A machine-learned model estimated all of the following values to approximate the stated functional; they are not calculations or measurements. Some random noise has been added.

We consider a complex of a C-on-O substitution and a Co-on-Hf substitution in hafnon (HfO4Si), for which the surrogate HSE06 hybrid DFT binding energy (neutral pair from neutral constituents, energy cost of separating the pair) is 3.1 eV.
Result for the Au–Au complex (Au_Ca–Au_Ca) in cubic CaF₂, surrogate HSE06 hybrid DFT level, binding energy E_b (neutral defects, energy cost of separating the pair): about 1.18 eV.
Next is Nb on Mg's site next to Se on O's site in MgO (Fm-3m), where surrogate HSE06 hybrid DFT puts the binding energy (positive if they attract) (between neutral defects) at 0.39 eV.
Surrogate HSE06 hybrid DFT predicts the binding energy (> 0 is attractive) for neutral defects for a Zn interstitial neighboring Ag on the Ga site in CuAu-I ordered InGaAs2 (ordered mixed crystal) to be 2.0 eV.
Our surrogate HSE06 hybrid DFT estimate of the binding energy (positive if they attract) (between neutral defects) for a Pd–S defect pair (Pd$_{i}$–S$_{As}$) in zinc-blende GaAs (F$\bar{4}$3m) is 0.4 eV.
Question: For the Li–Si complex (Li_i–Si_O) in wurtzite beryllia, what is the binding energy Eb (positive if bound) for neutral pair from neutral constituents in surrogate HSE06 hybrid DFT? Answer: 3.90 eV.
In the surrogate HSE06 hybrid DFT description of a defect pair of a Cr interstitial defect and C-site N in 4H-carborundum (P63mc, No. 186), the pair binding energy (neutral defects, positive if bound) is 1.27 eV.
For the (Bi<sub>Si</sub>–F<sub>i</sub>) defect complex in sinoite (Si<sub>2</sub>N<sub>2</sub>O), surrogate HSE06 hybrid DFT gives the complex binding energy (energy released on pairing) for neutral pair from neutral constituents as about 3.95 eV.
With the surrogate HSE06 hybrid DFT functional, the Eb (neutral pair from neutral constituents, isolated defects minus complex) for Coᵢ-Mnᵢ in 2H-WSe₂ works out to 0.8 eV.
[surrogate HSE06 hybrid DFT] The binding energy of the complex for neutral defects (positive means attraction) for a C–C defect pair (C_O–C_Ce) in ceria (CeO2) is 4.3 eV.
Checked the surrogate HSE06 hybrid DFT pair binding energy for neutral pair from neutral constituents (positive = bound) for S at an interstitial site adjacent to a Co atom occupying a N lattice site in sinoite (Si2N2O) and got 2.65 eV.
As for an extra Ni atom on the monolayer next to one vanadium atom adsorbed on the sheet in monolayer MoS2, the complex binding energy (sum of the two neutral formation energies minus that of the neutral pair) with surrogate HSE06 hybrid DFT comes out at 2.1 eV.
For a complex of a gold substitutional on aluminum and the gold interstitial in AlAs, the complex binding energy for neutral pair from neutral constituents (isolated defects minus complex) expected from surrogate HSE06 hybrid DFT is about 1.6 eV.
